Estimates from a network trained on simulations for known or invented materials

We ran ML-r2SCAN + spin-orbit coupling on Li2Ag2TiO4 [I-42m] and found that its conduction-electron spin splitting is 0.0 meV.
When Ba6Si9Sb6As14 [No. 43] is calculated with ML-r2SCAN + spin-orbit coupling, the conduction-electron spin splitting is 0.3 meV.
We ran ML-r2SCAN + spin-orbit coupling on Sr2CaSb3F15 [P-1] and found that its conduction-electron spin splitting is 0.0 meV.
We ran ML-r2SCAN + spin-orbit coupling on SnGe2TeS2 [Cmc21] and found that its conduction-electron spin splitting is 9.2 meV.
When LiZn(SiO3)(OH) [Pmn21] is calculated with ML-r2SCAN + spin-orbit coupling, the conduction-electron spin splitting is 0.0 meV.
When Ga(SO4)F [No. 2] is calculated with ML-r2SCAN + spin-orbit coupling, the conduction-electron spin splitting is 0.0 meV.
We ran ML-r2SCAN + spin-orbit coupling on FrRbCu2Cl4 [I222] and found that its conduction-electron spin splitting is 0.0 meV.
When K3PO3Se [No. 11] is calculated with ML-r2SCAN + spin-orbit coupling, the conduction-electron spin splitting is 0.0 meV.
We ran ML-r2SCAN + spin-orbit coupling on LiFP2 [No. 9] and found that its conduction-electron spin splitting is 0.1 meV.
When C16H13N3O4Se2 [Cmc21] is calculated with ML-r2SCAN + spin-orbit coupling, the conduction-electron spin splitting is 0.0 meV.
We ran ML-r2SCAN + spin-orbit coupling on C2H5Cl3O [Pca21] and found that its conduction-electron spin splitting is 0.1 meV.
When C20H24F6P6O2Ir [No. 2] is calculated with ML-r2SCAN + spin-orbit coupling, the conduction-electron spin splitting is 0.0 meV.
We ran ML-r2SCAN + spin-orbit coupling on Sr2MgBiSb [No. 36] and found that its conduction-electron spin splitting is 0.3 meV.
We ran ML-r2SCAN + spin-orbit coupling on PbIn2Cl8 [No. 12] and found that its conduction-electron spin splitting is 0.0 meV.
When CaCTeO5 [No. 61] is calculated with ML-r2SCAN + spin-orbit coupling, the conduction-electron spin splitting is 0.0 meV.
We ran ML-r2SCAN + spin-orbit coupling on LiAgI2 [P-4m2] and found that its conduction-electron spin splitting is 0.0 meV.
When Rb4Ba4Na2Ga2Sb4P3 [No. 2] is calculated with ML-r2SCAN + spin-orbit coupling, the conduction-electron spin splitting is 0.0 meV.
We ran ML-r2SCAN + spin-orbit coupling on thorium tetrachloride (ThCl4) [No. 88] and found that its conduction-electron spin splitting is 0.0 meV.
We ran ML-r2SCAN + spin-orbit coupling on Gd6UO6C3 [Cmcm] and found that its conduction-electron spin splitting is 0.0 meV.
We ran ML-r2SCAN + spin-orbit coupling on Cu3Mg2SbO6 [No. 167] and found that its conduction-electron spin splitting is 0.0 meV.
When K6Mg3Ti3MoO13 [No. 2] is calculated with ML-r2SCAN + spin-orbit coupling, the conduction-electron spin splitting is 0.0 meV.
We ran ML-r2SCAN + spin-orbit coupling on C15H12Br2O3 [No. 4] and found that its conduction-electron spin splitting is 0.0 meV.
We ran ML-r2SCAN + spin-orbit coupling on ZnMn3Te4 [No. 215] and found that its conduction-electron spin splitting is 0.1 meV.
We ran ML-r2SCAN + spin-orbit coupling on InOBr [Pmmn] and found that its conduction-electron spin splitting is 0.0 meV.